Estimates from a network trained on simulations for possibly hypothetical materials.

[ML-r2SCAN+rVV10] monoclinic Ba2Sr2Te3S (Pm): bulk modulus = 36 GPa